Estimated by a model fitted to DFT

ceria (CeO2), nearest-neighbour configuration of substitutional Si on the Ce site and B occupying one Ce site by surrogate HSE06 -> binding energy of the pair in charge state +4 0.63 eV
wurtzite ZnO [P63mc], complex of the Ti_Zn substitutional defect and F on the O sublattice at nearest-neighbour separation by estimated HSE06 -> binding energy for E_F pinned at the valence band's top -1.22 eV
ZrSiO4 [I41/amd], lithium atom at an interstitial site beside an oxygen vacancy by ML-predicted HSE06 -> fixed-charge binding energy (q = +3) -0.29 eV
monoclinic ZrO2, Ti on Zr's site next to Ti on Zr's site by estimated HSE06 -> charge-neutral pair binding energy 0.11 eV
diamond cubic Si [Fd-3m], I_Si-Pd_Si complex by surrogate HSE06 -> binding energy of the pair in charge state 0 1.63 eV
wurtzite GaN, complex of a Mn_Ga substitution and W in place of one Ga atom by surrogate HSE06 -> binding energy, neutral complex from neutral partners 2.05 eV
α-Al2O3, Zr substituting for Al and the Na_i defect side by side by ML-estimated HSE06 -> binding energy (positive if they attract) (Zr_Al(-1) + Na_i(0) → Zr_Al–Na_i(-1)) 1.8 eV
4H-SiC [P63mc], single Si vacancy paired with a single Cr interstitial at nearest-neighbour distance by ML-HSE06 -> binding energy (positive if they attract) (v_Si(-1) + Cr_i(+1) → v_Si–Cr_i(0)) 4.2 eV
A-La2O3, Mg on La's site next to S on O's site by ML-HSE06 -> energy gain upon Mg_La(-1) + S_O(0) → Mg_La–S_O(-1) 0.8 eV
Hf0.5Zr0.5O2 in hafnia's polar orthorhombic form, with Hf and Zr in alternate (001) planes, Ge on the Zr sublattice next to substitutional F on the O site by ML-predicted HSE06 -> pair binding energy (F_O(+1) + Ge_Zr(0) → F_O–Ge_Zr(+1)) 0.29 eV
In0.5Ga0.5As, with In and Ga in alternate (001) planes (the real alloy is mostly random), Sr occupying one In site directly beside Nb on the Ga sublattice by surrogate HSE06 -> binding energy (positive if they attract) (Fermi level at the conduction band's bottom) 0.06 eV
beta-Ga2O3 [C2/m], Si_Ga-Mn_i pair by ML-predicted HSE06 -> binding energy of the pair in charge state +1 -0.02 eV
C-type Y2O3, Ge on Y's site next to interstitial N by surrogate HSE06 -> binding energy of the +1 complex 1.04 eV
bulk 2H-WSe2, germanium at a tungsten site beside carbon replacing a selenium atom by ML-predicted HSE06 -> neutral binding energy 0.19 eV
zinc-blende GaAs [F-43m], complex of a Ta atom occupying a Ga site and an extra, interstitial Cu atom by ML-estimated HSE06 -> binding energy of the neutral pair 0.46 eV
low quartz (SiO2), vanadium in an interstitial position next to the O vacancy by ML-hybrid DFT (HSE06) -> binding energy E_b (isolated defects minus complex) for V_O[0] + vanadium_i[+] -> (V_O–vanadium_i)[+] 0.91 eV